# Properties predicted by machine learning (not simulated directly)

1. AlSb3Sr3 [Pnma, #62]: ML-r²SCAN+rVV10 shifted to the HSE06 gap birefringence at 589 nm 0.24
2. Ta3Cr7Pt6 [Cm]: ML-PBEsol states at Fermi level 0.8 per eV per atom
3. In4Mg2Pt9Rh9 [P4/mmm, #123]: ML-r2SCAN universal anisotropy index 0.5
4. Sc3Cu29Ru2 [P2/m]: ML-r2SCAN interband ε2 (0.75 eV) 73
5. CoInNi7Rh4Y5 [P3, #143]: ML-r2SCAN size of the spin polarisation at Fermi level 23 %
6. Ba2GeRh [R3m, #160]: ML-r²SCAN+rVV10 states at the Fermi level 0.9 per eV per atom
7. Cu3F3LaS3Sb2 [P21/c, #14]: ML-r²SCAN and HSE06 total infrared intensity 4478 km/mol
8. Co2ScSi2 [P4/nmm, #129]: ML-r2SCAN lowest plasma frequency 2.5 eV